melt-quenched amorphous Si0.81Mg0.13Ti0.06Ox | ML-HSE06 hybrid DFT (remark: a learned potential made the glass) | estimated band gap (tail states included): 4.7 eV
Na2HgSe2 [I4/mmm], (211) surface plane | ML-r2SCAN meta-GGA | γ_surf: 0.2 J/m^2
GdCrO3 [Pnma] | ML-r2SCAN+U (remark: without LO-TO splitting) | highest optical phonon frequency at Γ: 694 cm^-1
SrLaCuP [Amm2] | ML-r2SCAN meta-GGA | plasma frequency: 2.4 eV
PrAsTe [Pnma] | ML-HSE06 hybrid DFT (remark: 4f levels left out) | estimated Eg: 0.3 eV
a-Nb0.9Ta0.1S2.5/GaN interface | ML-r2SCAN with hybrid band edges (remark: a learned potential made the glass; this method failed a lab check) | ΔEc (Nb0.9Ta0.1S2.5 relative to GaN): 0.9 eV
Ag2BiNi2Nb2O8(AsO4) [C2/c] | ML-r2SCAN+U | estimated Eg: 2.5 eV
RuPt3 [Pm-3m], Ru and Pt on each other's sites, charge: 0 | ML-r2SCAN meta-GGA | ΔE for site exchange of a nearby atom pair: 0.2 eV
a-Si0.89Al0.11OxNy (N/(N+O) = 0.37) | ML-r2SCAN+rVV10 (remark: a learned potential made the glass) | energy of formation ΔEf: -2.2 eV atom⁻¹
TiSnO3 [I4] | ML-r2SCAN meta-GGA | estimated Eg: 1.7 eV
largely disordered Lu3Nb on amorphous HfO2 | ML-r2SCAN meta-GGA (remark: a learned potential made the glass) | unrelaxed W_sep: 4.6 J/m^2
BaSnS3 [Pnma], at 300 K | ML-r2SCAN+rVV10 | isotopically pure lattice thermal conductivity: 2.8 W/(m·K)
CsAuI2Cl [I4/mmm] | ML-HSEsol | estimated Eg: 0.8 eV
Sc2IF2 [I4/mmm] | ML-r2SCAN+rVV10 | heat of formation: -2.7 eV atom⁻¹
crystalline Rh on amorphous ZrO2 with 4.5 O/nm² between them | ML-r2SCAN meta-GGA (remark: a learned potential made the glass; this method failed a lab check) | metal gate effective work function: 5.5 eV
LaTeCl [P4/nmm] | ML-r2SCAN+rVV10 | shear modulus of elasticity: 32 GPa
amorphous B5Ni9W74Zr12 alloy | ML-r2SCAN meta-GGA (remark: a learned potential made the glass; the modulus is about 15% above a fully relaxed glass's) | elastic modulus: 185 GPa
Cs6TlCl5 [C2/m] | ML-r2SCAN+rVV10 | heat of formation: -1.9 eV atom⁻¹
NaTaO3/Ba0.5Sr0.5Hf0.25Ti0.75O3 on LSAT(001) | an ML model of a dielectric-dependent hybrid + SOC (remark: this method failed a lab check) | electron barrier from NaTaO3 into Ba0.5Sr0.5Hf0.25Ti0.75O3: -0.4 eV
Li6Ca2Co5Ni2O17 [P-1], (001) surface plane | ML-r2SCAN+U+rVV10 | ionisation energy: 4.6 eV
In0.5Al0.3125Ga0.1875As/GaP0.3125Sb0.6875 on GaAs(001) | ML-HSE06 + SOC (remark: this method failed a lab check) | hole barrier from In0.5Al0.3125Ga0.1875As into GaP0.3125Sb0.6875: -0.8 eV
Cmcm Ca3VN3(001) on Pm-3m Ba3SnO(111) | ML-r2SCAN+rVV10 (remark: this method failed a lab check) | work of interfacial separation: 1.3 J/m^2
YAs2 [P21/c], (101) surface | ML-DFT (PBEsol) | ionisation energy: 4.3 eV
In0.0625Al0.9375As0.5625P0.4375/AlAs0.125Sb0.875 on Ge(110) | ML-HSE06 + SOC (remark: this method failed a lab check) | electron barrier from In0.0625Al0.9375As0.5625P0.4375 into AlAs0.125Sb0.875: -0.2 eV